Machine-learning estimates, not calculations

Crystal & Method & Remark & W$_{sep}$ [J/m^2] \\
\hline
hexagonal tantalum diboride (10$\bar{1}$1)/trigonal tantalum hemicarbide (0001) stack & surrogate r²SCAN+rVV10 & - & 4.83 \\
Co2Si-type dinickel germanide (001)/orthorhombic copper germanide (100) stack & surrogate r²SCAN+rVV10 & - & 3.06 \\
rhombohedral B$_{13}$C$_{2}$(01$\bar{1}$2)/tetragonal InGaP$_{2}$(100) [zincblende (110)] stack & surrogate r²SCAN+rVV10 & this method failed a lab check: work of separation & 2.16 \\
B1 neodymium monotelluride (100)/t-ZrO$_{2}$(001) stack & surrogate r²SCAN+rVV10 & this method failed a lab check: work of separation & 0.95 \\
I4/mmm KAgO(101) on Fm-3m KCl(110) & surrogate r²SCAN+rVV10 & - & 0.32 \\
cubic HfW$_{2}$(100)/hexagonal dysprosium(10$\bar{1}$0) stack & surrogate r²SCAN+rVV10 & - & 3.79 \\
R-3m BaSiF6(11-20) on R-3 CrGeTe3(0001) & surrogate r²SCAN+rVV10 & - & 0.24 \\
cubic MgAg(110)/cubic cobalt disilicide (111) stack & surrogate r²SCAN+rVV10 & - & 2.23 \\
tetragonal TaRu(101)/face-centered cubic lead(100) stack & surrogate r²SCAN+rVV10 & - & 2.21 \\
B-terminated dimolybdenum boride (001)/aluminum(111) interface & surrogate r²SCAN+rVV10 & this method has passed no lab check, and failed one on pairs that react & 3.18 \\
R-3m Sr3P2O8(01-15) on R-3m SrCN2(11-20) & surrogate r²SCAN+rVV10 & - & 0.82 \\
silica(001) [P4$_{3}$2$_{1}$2]/NaCl-type terbium nitride (100) stack & surrogate r²SCAN+rVV10 & - & 2.03 \\